Surrogate-model predictions

formula	method	remark	interfacial work of separation [J/m^2]
hexagonal Nb₃S₄ (10-10)/L10 MnPt (110) interface	ML-r²SCAN+rVV10	-	1.8
CsCl-type TmTl (111)/rhombohedral Bi₂GeTe₄ (0001) interface	ML-r²SCAN+rVV10	this method failed a lab check: work of separation	1.8
orthorhombic ScGe (010)/cubic RuAl (100) interface	ML-r²SCAN+rVV10	-	4.2
hexagonal Mo₂GaC (10-12)/zircon-type ZrSiO₄ (110) interface	ML-r²SCAN+rVV10	this method failed a lab check: work of separation	1
MoSi2-type TaNi₂ (001)/orthorhombic W₂C (111) interface	ML-r²SCAN+rVV10	-	4.9
C40 NbGe₂ (10-10)/α-MoGe₂ (001) interface	ML-r²SCAN+rVV10	-	3.1
hexagonal Ti₂InN (0001)/hexagonal ZnO (10-10) interface	ML-r²SCAN+rVV10	this method failed a lab check: work of separation	3.3
perovskite KMgH₃ (100)/cubic ZnGa₂O₄ (110) interface	ML-r²SCAN+rVV10	-	0.9
hexagonal AuSn (10-10)/rhombohedral PtTe (0001) interface	ML-r²SCAN+rVV10	-	0.7
fcc Pt (110)/cubic Ca₃SnO (110) interface	ML-r²SCAN+rVV10	this method failed a lab check: work of separation	3
P4/mmm CuAu(101) on P63mc BeO(11-20)	ML-r²SCAN+rVV10	this method failed a lab check: work of separation	0.7
Ce(111) on Nb2C(01−12) (anti-CdI2 structure)	ML-r²SCAN+rVV10	this method has passed no lab check, and failed one on pairs that react	2.9
cubic HfRu (100)/tetragonal ZnF₂ (110) interface	ML-r²SCAN+rVV10	this method failed a lab check: work of separation	2.9
TaN (10-10) (P-6m2)/rhombohedral CuFeO₂ (01-12) interface	ML-r²SCAN+rVV10	this method failed a lab check: work of separation	2.4
hexagonal Nb₂AlC (0001)/SiC (111)B (F-43m) interface	ML-r²SCAN+rVV10	this method failed a lab check: work of separation	5.9
fergusonite GdNbO₄ (110)/orthorhombic TlI (001) interface	ML-r²SCAN+rVV10	-	0.5